Neural-network predictions for real and hypothetical materials.

Crystal, Space group, Case, Theory, Remark, Result
CuTi2SbO6, P1, -, ML-r2SCAN+rVV10, -, predicted band gap 0.88 eV
film of Fm-3m Al(111) on I-42m Ag2BaGeS4(001), -, -, ML-r2SCAN+rVV10 with HSE06 band edges, this method failed a lab check, n-type SBH 0.68 eV
Ir, Fm-3m, dilute Mg solute, ML-r2SCAN, -, enthalpy of solution from the pure element -0.77 eV
NaTi6ZnPb4Se7, Cm, (1 1 0) surface, ML-r2SCAN+rVV10, -, surface energy σ 0.68 J/m²
Hf3Sn7O20, Cmmm, -, ML-r2SCAN, -, clamped-ion permittivity ε_∞ computed with the r2SCAN functional 4.13
Fm-3m Rb2TeCl6(110) grown on Im-3m Mo(110), -, -, ML-r2SCAN+rVV10, this method failed a lab check, interface separation energy 1.60 J/m²
ThCuPSe, Cm, -, ML-r2SCAN and PBEsol+U, -, ε_s 24.9
Pd (palladium), P63/mmc, dilute Ba solute, ML-r2SCAN, -, enthalpy of solution from the pure element 0.21 eV